According to ML-r2SCAN+rVV10, tetragonal RbMgSb (P4/nmm) has a hole mass of 0.69 m_0. At the ML-HSE06 with spin–orbit coupling level, the AlGaAs (43.75% Al)/MgS0.8125Se0.125Te0.0625 interface, (001) orientation, at the in-plane lattice constant of ZnSe0.9375Te0.0625 (remark: this method failed a lab check) shows an electron barrier from Al0.4375Ga0.5625As into MgS0.8125Se0.125Te0.0625 of 0.01 eV. According to ML-r2SCAN+rVV10, I4/mmm WSi2(001)/P63/mmc Mg3BN3(10-10) (remark: this method failed a lab check) has an ideal work of separation (W_sep) of 1.70 J/m2. According to ML-r2SCAN, monoclinic Zr2IrCu (P21/m) has an estimated bandgap energy of 0.00 eV.